Estimates, from a fitted model

# ML-estimated Young's modulus [GPa]; ML-estimated bulk modulus [GPa]; ML-estimated characteristic Debye temperature [K]; ML-estimated highest phonon frequency [cm^-1]; ML-estimated rigidity modulus [gigapascals]
Ca1.49La2.51Bi3 = 67 50 182 167 26
CoCl$_{1.2}$F$_{0.8}$ = 44.8 37.4 266 453 18
Fe$_{7}$Pt$_{6}$ = 236 220 314 243 90
Ag$_{9}$Mn$_{3}$Ce$_{2}$P$_{7}$ = 91 84 239 331 35
NiNbB$_{2}$ = 438 271 736 755 180
Co$_{4}$B$_{8}$C$_{7}$Cl$_{7}$ = 75 44.4 382 1542 30
Co$_{3}$HfN = 254 216 363 545 100
Rb2Ga0.05Ge0.95Se3 (Imm2) = 19.1 16.0 147 313 7.4
La0.2Ho2.8NbO7 = 195 138 434 859 78
hexagonal CPtV$_{2}$ (P6$_{3}$/mmc, hexagonal) = 297 254 451 618 120
Bi2Ho6Co = 81 60 193 164 31
V$_{0.54}$Au$_{0.3}$Mg$_{0.016}$In$_{0.144}$ = 157 156 277 284 59
Ag$_{2}$Se$_{0.97}$S$_{0.03}$ = 34.9 66 154 218 13
nitrogen(III) fluoride (NF$_{3}$) = 7.2 3.77 139 1528 2.9
GaO$_{3}$Ge = 161 135 492 789 62
Bi$_{2}$CuTe$_{2}$Se$_{2}$ = 37.2 38.7 148 180 14